Calculated results with some random noise added

Q: What does approximate HSE06 give for Y on the Hf sublattice directly beside Nb at a site normally held by Hf in monoclinic HfO2 in P21/c?
A: The -1/-2 ionization level above the VBM is 4.74 eV.